# ML estimates for possibly hypothetical materials (not simulated directly)

Q: What does ML-r2SCAN+rVV10 give for the Co2MnSi (110) (Fm-3m)/AgAuF4 (112) (I4/mcm) interface (remark: this method failed a lab check)?
A: The work of separation is 2.4 J/m².

Q: What does ML-r2SCAN meta-GGA give for ZrMn2Fe3 (R3m)?
A: The estimated band-gap energy is 0.0 eV.

Q: What does ML-DD-r2SCANH with spin-orbit coupling give for Cs2PtI4Cl2 (P42/mnm)?
A: The estimated band-gap energy is 2.1 eV.

Task: estimate the ML-r2SCAN+rVV10 result for Rb2Ca2BiSb (P4mm).
Answer: estimated band-gap energy 1.7 eV

Q: What does ML-r2SCAN+rVV10 give for the Cu3Au (100) (Pm-3m)/BaB2Se6 (001) (Cmce) interface (remark: this method failed a lab check)?
A: The work of separation is 1.2 J/m².

Q: What does ML-r2SCAN meta-GGA give for CoPaGe (Pnma, No. 62)?
A: The modulus of rigidity is 57 GPa.

Q: What does ML-r2SCAN+rVV10 give for amorphous Si8Te25Se67 (remark: a learned potential made the glass)?
A: The mass density ρm is 4.5 g cm⁻³.

Task: estimate the ML-HSE06 hybrid DFT result for PbReSe3 (C2/m).
Answer: estimated band-gap energy 0.8 eV

Q: What does ML-r2SCAN+rVV10 give for Tl3USiGe2Te7 (C2/m, No. 12)?
A: The hole effective mass mh* is 1.0 m_e.

Q: What does ML-DFT (PBEsol) give for EuCo2Ge2 (Pbam)?
A: The bulk resistivity at room temperature is 36 μΩ·cm.

Task: estimate the ML-r2SCAN+rVV10 result for the 1L-Sb2Te3/V (110) interface.
Answer: unrelaxed W_sep 3.9 J/m²

Task: estimate the ML-r2SCAN meta-GGA result for SrCo14B2Te3 (Pm).
Answer: modulus of rigidity 38 GPa

Task: estimate the ML-r2SCAN meta-GGA result for crystalline V3AlN4 on top of HfO2, interfacial oxygen 7 nm⁻² (remark: a learned potential made the glass).
Answer: rigid work of separation 4.3 J/m²

Q: What does ML-r2SCAN meta-GGA give for In4Ni4Dy(001) surface (Pmc2_1, No. 26)?
A: The surface energy σ is 1.2 J/m².

Task: estimate the ML-r2SCAN meta-GGA result for amorphous Si27Se61Al12 (remark: a learned potential made the glass).
Answer: static relative permittivity 6.7

Task: estimate the ML-r2SCAN with HSE06's shift result for amorphous As26Te64S10 (remark: a learned potential made the glass; this method failed a lab check).
Answer: estimated Tauc optical gap 0.7 eV